Estimated by a model fitted to DFT

surrogate DFT-HSE06 gives the Mn<sub>i</sub>–Ca<sub>Al</sub> center in corundum (Al<sub>2</sub>O<sub>3</sub>) (remark: shallow levels aren't counted) a (3+/2+) thermodynamic transition level above the valence band edge of 0.96 eV.
ML-predicted DFT-HSE06 predicts that the Fe<sub>i</sub>–Sr<sub>La</sub> center in hexagonal La<sub>2</sub>O<sub>3</sub> in #164 has a binding energy of the complex (positive means attraction) for E<sub>F</sub> at the CBM of 0.02 eV.
ML-estimated DFT-HSE06 gives the H<sub>i</sub>–C<sub>O</sub> center in cubic Y<sub>2</sub>O<sub>3</sub> in #206 a binding energy of the complex (positive means attraction) for C<sub>O</sub>[0] + H<sub>i</sub>[+] → (C<sub>O</sub>-H<sub>i</sub>)[+] of 1.86 eV.
ML-predicted DFT-HSE06 predicts that the W<sub>Ga</sub>–Li<sub>Zn</sub> center in monoclinic InGaZnO<sub>4</sub> in #10 (an ordered alloy) has a binding energy of the complex (positive means attraction) for neutral defects of 2.82 eV.